At the ML-r2SCAN+rVV10 level, Mn3GeBi in P-42m shows a size of the spin polarisation at Fermi level of 1 %.
At the ML-DFT-PBEsol level, Ho1 Ni1 Sn1 in P-62m (remark: 4f moments left out) shows a size of the spin polarisation at Fermi level of 6 %.
At the ML-DFT-r2SCAN level, vanadium hemicarbide in P1 shows a size of the spin polarisation at Fermi level of 1 %.
According to ML-DFT-r2SCAN, As1 O1 Os2 in C2/m has a size of the spin polarisation at Fermi level of 1 %.
According to ML-r2SCAN+rVV10, As1 Ru1 Sn1 in Immm has a size of the spin polarisation at Fermi level of 4 %.
At the ML-DFT-r2SCAN level, Ca1 Cd1 Cu1 Se4 V1 in P-1 shows a size of the spin polarisation at Fermi level of 81 %.
According to ML-DFT-r2SCAN, Ag1 Cu4 Gd1 in F-43m has a size of the spin polarisation at Fermi level of 3 %.
At the ML-DFT-r2SCAN level, Cu5 Y2 in C2/c shows a size of the spin polarisation at Fermi level of 3 %.